Formula; Space group; Case; Method; Remark; Result
CaMoO2F4; No. 31; -; ML-r2SCAN+rVV10; -; ΔH_f -3.1 eV atom⁻¹
GaAlAs2; R3m; interstitial H, in the growth that favours it most; ML-r2SCAN with HSE06 band edges; further charges may be stable; E_form (E_F at midgap) 2.1 eV
In3Te3SeS2; No. 9; -; ML-r2SCAN meta-GGA; -; bulk modulus B_0 20 GPa
MgPt3Si4; No. 11; -; ML-r2SCAN meta-GGA; -; room-temperature resistivity 31 μΩ·cm
largely disordered Y3Ru/amorphous hafnium oxide interface; -; -; ML-r2SCAN meta-GGA; "a learned potential made the glass; this method failed a lab check"; Φ_m,eff 3.3 eV
amorphous Zr71La29 oxide; -; -; ML-r2SCAN meta-GGA; a learned potential made the glass; DC dielectric constant 24
BaMg(BO3)F; P-6; (10-10) surface; ML-r2SCAN+rVV10; -; E_vac − E_VBM 4.7 eV
AgGeSbO5; No. 15; As incorporated on the Ge sublattice (As_Ge), in the growth limit that most favours this defect; ML-r2SCAN with HSE06 band edges; further charges may be stable; E_form (E_F at midgap) -0.1 eV
In2Mo3O12; No. 60; In–Mo antisite pair, charge: 0; ML-r2SCAN meta-GGA; -; defect formation energy E_form of a closely spaced antisite pair 5.0 eV
bilayer WAg2Cl6; -; -; ML-r2SCAN+rVV10; this method failed a lab check; work of separation W_sep 0.24 J/m²
NaNiPO4; No. 25; -; ML-r2SCAN+U; without LO-TO splitting; maximum zone-center phonon frequency (no LO-TO splitting) 1136 cm-1
tungsten(110) [Pm-3n] on a germanium(110) [Fd-3m] substrate; -; -; ML-r2SCAN+rVV10; this method failed a lab check; W_sep 3.9 J/m²
FrPdH; No. 63; -; ML-r2SCAN+rVV10; -; effective mass of holes 1.3 m_e
interface of InAlAs (In fraction 0.6875) with cadmium sulfide, coherently strained to (110)-oriented InSb; -; -; ML-HSE06 with spin–orbit coupling; this method failed a lab check; CBO (second layer − the first layer) 0.2 eV
glassy K-Si-Zn-O (cation ratio K:Si:Zn = 63:22:15); -; -; ML-r2SCAN+rVV10; a learned potential made the glass; tensile modulus 35 GPa
MgZnSeS; No. 160; Al incorporated on the Mg sublattice (Al_Mg); ML-r2SCAN with HSE06 band edges; further charges may be stable; (+1/0) charge transition level above the VBM 3.0 eV